Estimated by a model fitted to DFT

4H-SiC (space group P63mc), S on C's site next to Se on Si's site / ML-predicted HSE06 / binding energy E<sub>b</sub> for neutral defects (> 0 is attractive): 1.56 eV
bixbyite In2O3 (space group Ia-3), interstitial F next to interstitial Na / ML-predicted HSE06 / binding energy E<sub>b</sub> for Fermi level at the host's own trapped hole's level (> 0 is attractive): 0.13 eV
α-aluminum oxide (space group R-3c), complex formed by In substituting for Al and Ge substituting for Al (InAl–GeAl) / ML-predicted HSE06 / binding energy E<sub>b</sub> for neutral defects (> 0 is attractive): 0.06 eV
monoclinic hafnia, complex formed by Si substituting for O and Mo substituting for Hf (SiO–MoHf) / surrogate HSE06 / binding energy E<sub>b</sub> for neutral defects (> 0 is attractive): 1.99 eV